Neural-network predictions for materials that may not exist (not simulated directly).

Task: estimate the ML-r2SCAN result for Mg4HgCd4S9 [P3m1] (at 300 K).
Answer: lattice thermal conductivity in 100 nm grains 3.32 W/(m K)

Q: What does ML-r2SCAN give for Lu2SbN [R-3m]?
A: The widest phonon gap is 131 cm-1.

Q: What does ML-r2SCAN give for KFe4S8 [R-3m]?
A: The resistivity times mean free path is 55.9 ×10⁻¹⁶ Ω m².

Task: estimate the ML-r2SCAN result for Zr3Pt3Zn2Al [Amm2].
Answer: volume 17.4 Å³ per atom

Task: estimate the ML-r2SCAN+rVV10 result for YMoRuO6 [R-3m].
Answer: largest atomic moment 0.72 μB

Task: estimate the ML-r2SCAN + spin-orbit coupling result for Ba24Mo7SeO48 [P-1].
Answer: valence spin splitting coefficient α 0.0000 eV Å

Q: What does ML-r2SCAN+rVV10 give for lanthanum metaphosphate (LaP3O9) [C2221]?
A: The estimated gap slope with log volume is -5.93 eV.

Q: What does ML-r2SCAN+U+rVV10 shifted to the HSE06 gap give for Tl2ZnCl4F2 [C2/m]?
A: The estimated onset above band gap is 0.337 eV.